Estimates from a network trained on simulations for materials that may not exist:

Calculations on the SrMg₂N₂(10-11)/PtP₂(110) interface with ML-r²SCAN+rVV10 with HSE06 band edges yield a valence-band offset (SrMg₂N₂ minus PtP₂) of -0.29 eV.
With ML-DFT-PBEsol, we obtain for the (20-1) facet of Al1 Cr1 V3 (No. 12) a surface energy σ of 2.64 J/m2.
Calculations on Ba1 Pd1 Se1 (No. 63) with ML-DD-RSH-CAM with spin-orbit coupling yield a predicted band gap of 1.33 eV.
With ML-r²SCAN+rVV10 with HSE06 band edges, we obtain for the ScRh₃(100)/Si₂CN₄(100) interface (remark: this method failed a lab check) a Schottky barrier Φn of 3.01 eV.